Rough figures, taken from calculations and perturbed at random

wurtzite AlN, interstitial H next to the Ge_Al substitutional defect | approximate HSE06 | +2/0 thermodynamic level below the CBM 2.43 eV
monoclinic HfO2, Nb_Hf-N_i complex | approximate HSE06 (remark: Nb_Hf–N_i can rearrange into a lower defect; N_i can rearrange into a lower defect) | binding energy (positive if they attract) (Nb_Hf(+1) + N_i(+2) → Nb_Hf–N_i(+3)) -0.64 eV
4H-SiC, Mg on Si's site next to Sc on Si's site | approximate HSE06 | binding energy (positive if they attract) (Mg_Si(-1) + Sc_Si(-1) → Mg_Si–Sc_Si(-2)) -0.09 eV